# Learned estimates of DFT results for possibly hypothetical materials (not first-principles results)

VMgF6 in R-3; ML-r2SCAN+U shifted to the HSE06 gap; refractive index at 589 nm 1.56
SnGe3O8 in Immm, In on Sn's site, in the growth that favours it most; ML-r2SCAN with HSE06 band edges (remark: further charges may be stable); E_form at the VBM (q = 0) 2.14 eV
CaAgGa2 in P4/mmm; ML-r2SCAN meta-GGA; wavelength of the dip in R(λ) 527 nm
Sr₂Ir₂Y in C2/c, No. 15, neutral Sr vacancy (VSr); ML-r2SCAN meta-GGA; vacancy-induced Δμ_tot 0.003 μB
FrLaBiF₇ in P6̄, No. 174; ML-r2SCAN shifted to the HSE06 gap + SOC; Abbe number V_d 45.2
K₅CsO₂Se in P4/mmm, No. 123; ML-r2SCAN+rVV10 shifted to the HSE06 gap; refractive index perpendicular to the c axis at 589 nm 1.85
Ca₅Mg₁₀Sb₉O₃₆F₃ in P6₃/m, No. 176; ML-r2SCAN shifted to the HSE06 gap; refractive-index anisotropy at 589 nm 0.0166
CaCr₃(PO₄)₄ in Pm, No. 6; ML-r2SCAN+U; ratio of bulk modulus to shear modulus 1.36
Sc₂SnS₄ in Pnma, No. 62; ML-r2SCAN+rVV10; volume 21.7 Å^3/atom
Hf₃Pd₂Pt in P4/mmm, No. 123; ML-r2SCAN meta-GGA; ω_p,min 4.46 eV
PoHgTe₃ in Pnma, No. 62; ML-r2SCAN+rVV10; Debye temperature from the mean phonon frequency 155 K
ZnCu₃MoW₃F₂₄ in Imm2, No. 44; ML-r2SCAN+U; largest local moment 1.24 μB
Na₄UO₅ in I4/m, No. 87; ML-r2SCAN + SOC; valence-band spin splitting 0.00 meV
Tl₂SCl₂F₄ in I4/mmm, No. 139; ML-r2SCAN meta-GGA; m_h* (ab plane) 1.83 mₑ
Sc₄InB₂P in P6̄m2, No. 187; ML-r2SCAN meta-GGA; density 4.00 g/cm^3
Sm₂Zn₂O₅ in Pnma, No. 62; ML-r2SCAN shifted to the HSE06 gap; long-wavelength refractive index 1.98
MnZr₃ in Pmmm, No. 47; ML-r2SCAN meta-GGA (remark: probably metallic, and in good metals electrons carry most of the heat); κ_L,min 0.713 W/m·K
Os(0001) on ZrO2-ended BaZrO3(001) (cubic perovskite structure); ML-r2SCAN+rVV10 (remark: this method failed a lab check); work of adhesion W_ad (at most 2γ_metal) 1.41 J m-2
LiCsS in P4/nmm; ML-r2SCAN + SOC; r2SCAN+SOC band gap 3.10 eV
CuAu(101) on Sr-ended SrZrO3(101) (orthorhombic perovskite structure); ML-r2SCAN+rVV10; interfacial distance 2.48 Å
Nb4BTe3 in Cmmm; ML-r2SCAN meta-GGA; Im ε_inter at ħω = 1.5 eV 18.0
Zr₄Sc₆Al₃₆In₉Ag₃ in Pm, No. 6; ML-r2SCAN meta-GGA; absorption cross section per particle volume (C_abs/V) for a small sphere immersed in water, 700 to 1350 nm 3.07 μm²/μm³
Co₄Sn₃Te in Pm, No. 6; ML-r2SCAN meta-GGA; Im ε_inter at ħω = 0.5 eV 30.2
(0 0 1)-oriented LaY₃Te₆ surface in P2₁/m, No. 11, from the bulk band edges; ML-r2SCAN meta-GGA; EA 4.03 eV